Sc15W8OsPt7Si (Cm), (110)-oriented surface; ML-PBEsol; surface energy γ: 1.99 J m-2
amorphous Ge12As3Se55Te30; ML-r2SCAN+rVV10 (remark: a learned potential made the glass); Young modulus: 15.5 GPa
glassy Te34La4.6O34.4N27; ML-r2SCAN+rVV10 (remark: a learned potential made the glass); mass density: 5.32 g/cm3
I-42d CuGaS2(103) on C2/c Ta2Te5(100); ML-r2SCAN+rVV10 with HSE06 band edges; valence band offset of the film with respect to the substrate: -0.43 eV
Pd(100)/TiS3 monolayer contact; ML-r2SCAN+rVV10; ideal work of separation (unrelaxed): 1.92 J m-2
Cu2CdF12 (P-1); ML-r2SCAN+rVV10; conduction-band effective mass: 3.2 m0
a-Al2O3–Au3Zr interface; ML-r2SCAN (remark: a learned potential made the glass); work of separation W_sep without relaxation: 1.37 J m-2
glassy tin-germanium-tellurium-selenium (13 at.% Sn, 8 at.% Ge, 42 at.% Te and 37 at.% Se); ML-r2SCAN with HSE06's shift (remark: a learned potential made the glass; this method failed a lab check); estimated E_g (Tauc): 0.71 eV
WTe2(001) on Mg2NF(100), fit 3; ML-r2SCAN+rVV10 with HSE06 band edges (remark: this method failed a lab check); n-SBH: 2.79 eV
glassy Bi27.7Ta8.8O63.5; ML-r2SCAN+rVV10 (remark: a learned potential made the glass); Young modulus: 53 GPa
Ca13Hf4In2N16 (Cmc21), at 300 K; ML-r2SCAN; κ_L (isotopically pure): 3.7 W/(m K)
HfNb3O6 (R-3), neutral niobium-site vacancy, Nb-rich; ML-r2SCAN; defect formation enthalpy ΔH_f: 4.44 eV
Pt solute in Ti at 600 K; ML-r2SCAN; free energy change per solute atom on segregation from the bulk to grain boundaries: -0.42 eV
Bi2CuS (Cmcm); ML-r2SCAN+rVV10; K_0: 52 GPa
Zr10CuNi15Pt4W2 (Amm2); ML-r2SCAN; estimated bandgap energy: 0.00 eV
Tm6Mn6Al5Cd5Cu2 (Cmcm), (010) surface; ML-r2SCAN; surface energy γ: 1.31 J m-2
Ag(111)/Si-terminated A15-type V3Si(111) interface; ML-r2SCAN+rVV10 (remark: this method failed a lab check); separation work: 2.40 J m-2
K3MnO3Se (R3c); ML-r2SCAN+U; K_0: 27.9 GPa
Ge2SbO6 (P4_2/mnm); ML-r2SCAN; estimated bandgap energy: 0.00 eV
SnS(100)/Mg2Si(110) stack; ML-r2SCAN+rVV10 (remark: this method failed a lab check); ideal work of separation (W_sep): 0.62 J m-2
CdMg3Te4 (P-4m2), (001)-oriented surface, from the bulk band edges; ML-r2SCAN+rVV10; valence band maximum below the vacuum level: 5.82 eV
glassy Zn33.5Li15.7Si3.1O47.6; ML-r2SCAN+rVV10 (remark: a learned potential made the glass); Young modulus: 82 GPa
MgAs4(101)/CaMg2Bi2(0001) stack; ML-r2SCAN+rVV10 (remark: this method failed a lab check); ideal work of separation (W_sep): 0.73 J m-2
Na3CdOF3 (P4/mmm); ML-r2SCAN+rVV10 (remark: without LO-TO splitting); highest phonon wavenumber at q = 0 (without LO–TO splitting): 467 cm⁻¹
GaAs0.125Sb0.875/In0.1875Ga0.8125As0.25Sb0.75 on InP(001); ML-HSE06 + spin-orbit coupling (remark: this method failed a lab check); valence band offset of the first layer with respect to the second layer: 0.03 eV
BaNi12B6 (R-3m), (21-31)-oriented surface; ML-r2SCAN; surface energy γ: 1.98 J m-2
amorphous Zr48Co35B17; ML-r2SCAN (remark: a learned potential made the glass; the modulus is about 15% above a fully relaxed glass's); Young modulus: 107 GPa
Ga3S4 (C2/m), (11-3) surface; ML-r2SCAN; valence band maximum below the vacuum level: 6.18 eV
GaAs(001)–Pt3In interface; ML-r2SCAN; γ_int: 0.29 J m-2
Ga0.03125Si0.96875–Al0.3125Ga0.6875As0.4375P0.5625 heterointerface, strained to Ge (001); ML-HSE06 + spin-orbit coupling (remark: this method failed a lab check); conduction band offset of the second layer with respect to the first layer: 0.73 eV
RbAg2F7 (C2/c); ML-HSE06; estimated bandgap energy: 2.88 eV
ZrSiS/MoSSe monolayer (Se side down) contact; ML-r2SCAN+rVV10 with HSE06 band edges (remark: this method failed a lab check); n-SBH: 1.25 eV